Estimates, from a fitted model

Columns: ML-estimated static dielectric constant; ML-estimated Young modulus [GPa]; ML-estimated characteristic Debye temperature [K]
Cr3 Gd2 O17 Sr5 11.2 87 351
Al1 Cs3 Ge9 N14 10.4 184 483
AgAsBr6 8.7 17.8 131
Bi1 Ge1 O6 Sb1 24.2 170 414
Ge3 In2 O9 8.7 131 417
O5 Si2 Sr1 8.6 145 554
Ho1 Li1 O2 12.8 143 423
Sr4GdCr3O10 15.7 169 447
Ca4 Nd4 O15 Pt1 Zn3 18.7 146 404
C0.25B0.75 8.4 442 1446
Ca2Ti3Si2O12 80 186 609
O10 Sn1 Sr4 Ti2 53 207 507
O8 Ru1 S2 [C2/m] 7.4 51 325
Dy2 Mo7 O28 Zr2 [C2/c] 11.3 87 352
H5 Na1 Rb2 S14 Si4 Zn2 [P21/c] 6.5 26.9 239
GeI1.8Cl0.2 21.6 23.9 134
Ca3CdO4 [Fm-3m] 13.0 176 531
Ga0.96In0.04N 10.0 270 613
Ba4 O7 Sr3 29.8 113 329
H1 La1 O6 W2 [Pnma] 17.3 158 379
Ba2Tm3F13 9.2 85 308
O14 Si4 Ti3 9.3 163 639
Ba2 Ca1 O8 P2 12.6 103 408
Be2 K2 O9 Te3 9.1 52 285
Co1 Gd2 O6 Ti1 25.0 203 457
HfCl3.25Br0.75 5.9 19.2 144
Na1 O4 V1 Zn1 8.1 75 397
Mg1 O8 V2 Zr1 [P2/c] 16.1 143 505
Hf0.95Zr0.05N1.33 [Fm-3m] 48.4 340 470
Ba2TbCe0.018Ta0.5Nb0.5O6.036 38.1 194 409
Ge2 Mg1 S7 Sr2 9.3 54 289
BaSr4Nb4O15 [P-3m1] 51 161 415